Rough figures, taken from calculations and perturbed at random

| Compound | Symmetry | Case | Method | Remark | Result |
|---|---|---|---|---|---|
| 4H-SiC | P63mc | Mg on Si's site next to P on C's site | approximate HSE06 | - | binding energy (positive if they attract) (Mg_Si(+1) + P_C(+1) → Mg_Si–P_C(+2)) 0.38 eV |
| monoclinic HfO2 | P21/c | C on O's site next to In on Hf's site | approximate HSE06 | the host may rearrange around C_O–In_Hf(+5); the host may rearrange around C_O(+6); C_O(+6) may not be converged; the host may rearrange around In_Hf(+1) | binding energy (positive if they attract) (Fermi level at the host's own trapped hole's level) 0.91 eV |
| wurtzite GaN | P63mc | O on N's site next to a vacancy of N | approximate HSE06 | - | binding energy (positive if they attract) (Fermi level at the valence band's top) -0.78 eV |
| monoclinic Ga2O3 | - | complex formed by gallium-site hafnium and gallium-site zirconium (Hf_Ga–Zr_Ga) | approximate HSE06 | - | binding energy (positive if they attract) (Hf_Ga(+1) + Zr_Ga(+1) → Hf_Ga–Zr_Ga(+2)) -0.03 eV |
| α-quartz SiO2 | - | complex formed by silicon-site aluminum and oxygen-site sulfur (Al_Si–S_O) | approximate HSE06 | - | binding energy (positive if they attract) (Al_Si(+1) + S_O(+1) → Al_Si–S_O(+2)) 3.34 eV |
| wurtzite AlN | - | complex formed by aluminum-site scandium and aluminum-site silicon (Sc_Al–Si_Al) | approximate HSE06 | - | binding energy (positive if they attract) (Sc_Al(0) + Si_Al(+1) → Sc_Al–Si_Al(+1)) 0.02 eV |
| diamond cubic Si | - | complex formed by aluminum at a substitutional site and selenium at a substitutional site (Al_Si–Se_Si) | approximate HSE06 | - | binding energy (positive if they attract) (between neutral defects) 1.89 eV |
| bixbyite In2O3 | - | complex formed by indium-site gallium and indium-site zinc (Ga_In–Zn_In) | approximate HSE06 | - | binding energy (positive if they attract) (Ga_In(0) + Zn_In(0) → Ga_In–Zn_In(0)) 0.43 eV |